Values estimated by a neural network for known or invented materials (not first-principles results):

ML-r2SCAN with HSE06 band edges gives a titanium interstitial in TiGeO4 in Cmmm, no. 65 (in the growth that favours it most) (remark: further charges may be stable) a defect formation energy E^f for a mid-gap Fermi level of -1.08 eV. ML-r2SCAN with HSE06 band edges predicts that the manganese interstitial in double perovskite lanthanum magnesium titanate (in the growth that favours it most) (remark: further charges may be stable) has a defect formation energy E^f for a mid-gap Fermi level of 1.53 eV. ML-r2SCAN with HSE06 band edges gives samarium incorporated on the silver sublattice in copper silver sulfide in Pnma, no. 62 (in the growth that favours it most) (remark: further charges may be stable) a defect formation energy E^f for a mid-gap Fermi level of 3.08 eV. ML-r2SCAN with HSE06 band edges predicts that As vacancy in YAsO4 in Pbcn (in the growth that favours it most) (remark: further charges may be stable) has a defect formation energy E^f for a mid-gap Fermi level of 6.60 eV. ML-r2SCAN with HSE06 band edges predicts that thallium incorporated on the nickel sublattice in ZrReNi2PbIO12 in P-1, no. 2 (in the growth that favours it most) (remark: further charges may be stable) has a defect formation energy E^f for a mid-gap Fermi level of 1.65 eV. ML-r2SCAN with HSE06 band edges gives a silver-site vacancy in trisilver phosphate in Pmn21, no. 31 (in the growth that favours it most) (remark: further charges may be stable) a defect formation energy E^f for a mid-gap Fermi level of 0.64 eV. an ML model of the study of a defect (r2SCAN, against HSE06's band edges) gives the copper interstitial in SrTi4O9 in Pmmn, no. 59 (remark: further charges may be stable) a ΔEf of the defect at midgap under optimal growth conditions for its formation of 0.11 eV. ML-r2SCAN with HSE06 band edges gives a zinc interstitial in zinc selenite in Pnma, no. 62 (in the growth that favours it most) (remark: further charges may be stable) a defect formation energy E^f for a mid-gap Fermi level of 3.79 eV. ML-r2SCAN with HSE06 band edges predicts that Au vacancy in Au2O3 in Pbcn (in the growth that favours it most) (remark: further charges may be stable) has a defect formation energy E^f for a mid-gap Fermi level of 3.30 eV. an ML model of the study of a defect (r2SCAN+rVV10, against HSE06's band edges) gives interstitial H in PbSe in Fm-3m (remark: further charges may be stable) a ΔEf of the defect at midgap under optimal growth conditions for its formation of 1.72 eV. ML-r2SCAN+rVV10 with HSE06 band edges predicts that Pr on Mg's site in Mg2VBr6 in C2/m (in the growth that favours it most) (remark: further charges may be stable) has a defect formation energy E^f for a mid-gap Fermi level of 1.32 eV. ML-r2SCAN+rVV10 with HSE06 band edges predicts that interstitial Cs in CsScTe2 in R-3m (in the growth that favours it most) (remark: further charges may be stable) has a defect formation energy E^f for a mid-gap Fermi level of 2.53 eV. ML-r2SCAN+rVV10 with HSE06 band edges gives an yttrium-on-lanthanum antisite in LaYSe3 in Cmcm, no. 63 (in the growth that favours it most) (remark: further charges may be stable) a defect formation energy E^f for a mid-gap Fermi level of 0.27 eV. an ML model of the study of a defect (r2SCAN, against HSE06's band edges) predicts that interstitial H in Ga2O3 in C2/m (remark: further charges may be stable) has a ΔEf of the defect at midgap under optimal growth conditions for its formation of -0.04 eV. ML-r2SCAN+rVV10 with HSE06 band edges predicts that nickel incorporated on the copper sublattice in TbGa2Cu5Te5Se2 in P-1, no. 2 (in the growth that favours it most) (remark: further charges may be stable) has a defect formation energy E^f for a mid-gap Fermi level of 0.63 eV. ML-r2SCAN with HSE06 band edges predicts that europium incorporated on the antimony sublattice in orthorhombic antimony sesquioxide in Pccn, no. 56 (in the growth that favours it most) (remark: further charges may be stable) has a defect formation energy E^f for a mid-gap Fermi level of 1.23 eV. ML-r2SCAN+rVV10 with HSE06 band edges predicts that Li vacancy in Li3Ag3P2S8 in P1 (in the growth that favours it most) (remark: further charges may be stable) has a defect formation energy E^f for a mid-gap Fermi level of -0.41 eV. an ML model of the study of a defect (r2SCAN, against HSE06's band edges) gives the hydrogen interstitial in zirconium orthogermanate in I41/amd, no. 141 (remark: further charges may be stable) a ΔEf of the defect at midgap under optimal growth conditions for its formation of 0.83 eV. ML-r2SCAN+rVV10 with HSE06 band edges predicts that the hydrogen interstitial in AgAlTeSe in I212121, no. 24 (in the growth that favours it most) (remark: further charges may be stable) has a defect formation energy E^f for a mid-gap Fermi level of 1.72 eV. ML-r2SCAN+rVV10 with HSE06 band edges predicts that an antimony-on-aluminum antisite in Ba3AlSb3 in Cmce, no. 64 (in the growth that favours it most) (remark: further charges may be stable) has a defect formation energy E^f for a mid-gap Fermi level of 1.35 eV. ML-r2SCAN with HSE06 band edges gives potassium incorporated on the barium sublattice in BaAlSiO4F in C2/c, no. 15 (in the growth that favours it most) (remark: further charges may be stable) a defect formation energy E^f for a mid-gap Fermi level of -0.40 eV. ML-r2SCAN+rVV10 with HSE06 band edges gives Se on S's site in SrPb3Se3S in P63mc (in the growth that favours it most) (remark: further charges may be stable) a defect formation energy E^f for a mid-gap Fermi level of -0.08 eV. an ML model of the study of a defect (r2SCAN+rVV10, against HSE06's band edges) gives the hydrogen interstitial in ordered Mg0.75Cd0.25Te in P-43m, no. 215 (remark: further charges may be stable) a ΔEf of the defect at midgap under optimal growth conditions for its formation of 2.01 eV. ML-r2SCAN with HSE06 band edges gives bismuth incorporated on the sulfur sublattice in discandium trisulfide in Fddd, no. 70 (in the growth that favours it most) (remark: further charges may be stable) a defect formation energy E^f for a mid-gap Fermi level of 1.54 eV. an ML model of the study of a defect (r2SCAN, against HSE06's band edges) predicts that the boron interstitial in Ag2BeSiS4 in I-4, no. 82 (remark: further charges may be stable) has a ΔEf of the defect at midgap under optimal growth conditions for its formation of 3.84 eV. an ML model of the study of a defect (r2SCAN, against HSE06's band edges, with one trapped carrier's self-interaction removed) predicts that the hydrogen interstitial in Sc2Cd3In2O9 in Cmcm, no. 63 (remark: further charges may be stable) has a ΔEf of the defect at midgap under optimal growth conditions for its formation of -0.17 eV. ML-r2SCAN with HSE06 band edges predicts that calcium incorporated on the lanthanum sublattice in LaSb3O9 in Cmcm, no. 63 (in the growth that favours it most) (remark: further charges may be stable) has a defect formation energy E^f for a mid-gap Fermi level of 1.46 eV. ML-r2SCAN with HSE06 band edges predicts that a phosphorus-on-gallium antisite in ordered In0.5Ga0.5P in I-42d, no. 122 (in the growth that favours it most) (remark: further charges may be stable) has a defect formation energy E^f for a mid-gap Fermi level of 1.78 eV. ML-r2SCAN with HSE06 band edges gives aluminum incorporated on the tin sublattice in Cd2SnGeP4 in I-4, no. 82 (in the growth that favours it most) (remark: further charges may be stable) a defect formation energy E^f for a mid-gap Fermi level of 0.21 eV. ML-r2SCAN with HSE06 band edges predicts that titanium incorporated on the zinc sublattice in zinc orthosilicate phase II (in the growth that favours it most) (remark: further charges may be stable) has a defect formation energy E^f for a mid-gap Fermi level of -0.37 eV. ML-r2SCAN+rVV10 with HSE06 band edges predicts that a tantalum-site vacancy in Rb3TaPo2S2 in Fmm2, no. 42 (in the growth that favours it most) (remark: further charges may be stable) has a defect formation energy E^f for a mid-gap Fermi level of 2.09 eV. an ML model of the study of a defect (r2SCAN+rVV10, against HSE06's band edges) gives gold incorporated on the sulfur sublattice in stannic sulfide in P63/mmc, no. 194 (remark: further charges may be stable) a ΔEf of the defect at midgap under optimal growth conditions for its formation of 1.34 eV.